These calculated values have been blurred a little, so none is exact

At the approximate HSE06 level, As on Si's site next to Ge on Si's site in low quartz (SiO2) shows an equilibrium binding energy at the conduction band's bottom of -0.07 eV.
According to approximate HSE06, a vacant Si site next to a H_i interstitial in β-Si3N4 (remark: the host may rearrange around v_Si–H_i(+1); v_Si can rearrange into a lower defect) has a binding energy (positive if they attract) (v_Si(0) + H_i(+1) → v_Si–H_i(+1)) of 1.59 eV.